Calculated results with some random noise added

With approximate DFT (r2SCAN), we obtain for S$_\text{i}$ migration in gallium arsenide [#216] (zinc-blende, neutral charge state) a migration barrier (in all three dimensions) of 0.62 eV.